Estimates for ideal, clean interfaces

CuAu3(110) grown on InGaO3(0001)
functional: ML-estimated r²SCAN+rVV10
remark: this method failed a lab check: work of separation
work of separation W_sep: 1.42 J/m2

P63mc InN(11-20) on I-42d CdSnP2(100)
functional: ML-estimated r²SCAN+rVV10
work of separation W_sep: 1.33 J/m2

AgTcO4(112) grown on RbDyO2(10-14)
functional: ML-estimated r²SCAN+rVV10
work of separation W_sep: 0.9 J/m2

Tl(0001) bonded to HfO2(001) (baddeleyite structure)
functional: ML-estimated r²SCAN+rVV10
remark: this method failed a lab check: a work of adhesion's change between two substrates
work of separation W_sep: 0.56 J/m2

TiC(100) grown on NaBr(100)
functional: ML-estimated r²SCAN+rVV10
remark: this method failed a lab check: work of separation
work of separation W_sep: 0.33 J/m2

TmIn3(110) grown on β-Co(111)
functional: ML-estimated r²SCAN+rVV10
work of separation W_sep: 2.63 J/m2

TaB2(0001) grown on TiAl3(112)
functional: ML-estimated r²SCAN+rVV10
work of separation W_sep: 4.35 J/m2

MgB9N(10-11) grown on Sr2Sn(101)
functional: ML-estimated r²SCAN+rVV10
work of separation W_sep: 2.21 J/m2

Y2C(10-14) grown on SrSiO3(100)
functional: ML-estimated r²SCAN+rVV10
remark: this method failed a lab check: work of separation
work of separation W_sep: 1.05 J/m2

WB2(0001) grown on Sr2NI(0001)
functional: ML-estimated r²SCAN+rVV10
remark: this method failed a lab check: work of separation
work of separation W_sep: 0.64 J/m2

Ta2N(11-2-1) grown on Hf(0001)
functional: ML-estimated r²SCAN+rVV10
work of separation W_sep: 4.9 J/m2

NiB(010) grown on TiSi2(111) (Fddd)
functional: ML-estimated r²SCAN+rVV10
work of separation W_sep: 2.25 J/m2

SmRh(100) grown on NiF2(100)
functional: ML-estimated r²SCAN+rVV10
remark: this method failed a lab check: work of separation
work of separation W_sep: 1.74 J/m2

Y(0001) bonded to Si-ended W5Si3(110) (W5Si3 structure)
functional: ML-estimated r²SCAN+rVV10
remark: this method has passed no lab check, and failed one on pairs that react
work of separation W_sep: 3.09 J/m2

CuAl(001) grown on YB6(110)
functional: ML-estimated r²SCAN+rVV10
work of separation W_sep: 2.77 J/m2

P4/nmm BaHCl(001) on P4/nmm AcOCl(001)
functional: ML-estimated r²SCAN+rVV10
work of separation W_sep: 0.61 J/m2